Rough figures, taken from calculations and perturbed at random.

Q: What is the approximate r²SCAN binding energy (positive if they attract) (In_Hf(-1) + Ta_Hf(+1) → In_Hf–Ta_Hf(0)) for Hf-site In neighboring Hf-site Ta in monoclinic hafnium dioxide? A: about 0.36 eV.
For In-site Hf neighboring the Ga vacancy in monoclinic indium gallium zinc oxide (P2/m, alloy in an ordered configuration) (remark: the host may rearrange around Hf_In–v_Ga(+1); Hf_In–v_Ga can rearrange into a lower defect; the host may rearrange around v_Ga(0); v_Ga can rearrange into a lower defect), the approximate PBE0 binding energy (positive if they attract) (Hf_In(+1) + v_Ga(0) → Hf_In–v_Ga(+1)) is 0.16 eV.
For the binding energy (positive if they attract) (Ga_Zn(+1) + Mg_Zn(0) → Ga_Zn–Mg_Zn(+1)) for Zn-site Ga neighboring Zn-site Mg in zincite (zinc monoxide), the approximate HSE value is 0.00 eV.
Approximate PBE0 predicts the binding energy (positive if they attract) (La_Zr(-1) + Si_Zr(+1) → La_Zr–Si_Zr(0)) for La on Zr's site next to Si on Zr's site in monoclinic ZrO2 (P21/c) to be 1.24 eV.
Using approximate HSE, we find that the binding energy (positive if they attract) (Fermi level at the conduction band's bottom) for B on Si's site next to Si on Hf's site in HfSiO4 (I41/amd) is -0.64 eV.
Approximate PBE0 binding energy (positive if they attract) (v_In(0) + v_O(+2) → v_In–v_O(+2)) for an indium–oxygen divacancy in bixbyite indium sesquioxide (remark: the host may rearrange around v_In–v_O(+2)): about 1.2 eV.
The binding energy (positive if they attract) (Cl_O(+1) + Zn_Ga(0) → Cl_O–Zn_Ga(+1)) that approximate r²SCAN assigns to O-site Cl neighboring Ga-site Zn in β-gallia (C2/m) is 1.04 eV.
For P on Si's site next to Ti on Si's site in 4H-SiC (P63mc), we find the approximate HSE binding energy (positive if they attract) (P_Si(+1) + Ti_Si(-1) → P_Si–Ti_Si(0)) to be about 0.65 eV.
The approximate r²SCAN result for the binding energy (positive if they attract) (H_i(+1) + H_i(+1) → H_i–H_i(+2)) of a H interstitial defect neighboring a H interstitial defect in 2H-tungsten(IV) selenide (P6₃/mmc) is about -0.02 eV.
Going by approximate HSE, the binding energy (positive if they attract) (Mg_Hf(-2) + Si_Hf(0) → Mg_Hf–Si_Hf(-2)) for Hf-site Mg neighboring Hf-site Si in ferroelectric orthorhombic hafnium dioxide should be 0.14 eV.
When Hf-site Si neighboring a Li interstitial defect in m-hafnium dioxide (remark: some electrons of Si_Hf(-2) may be the host's own; some electrons of Li_i(-1) may be the host's own) is treated with approximate HSE, the binding energy (positive if they attract) (Fermi level at the conduction band's bottom) is about 0.9 eV.
The value we adopt for the approximate HSE binding energy (positive if they attract) (Fermi level at the conduction band's bottom) of As-site N neighboring Ga-site Si in cubic gallium monoarsenide is -0.08 eV.
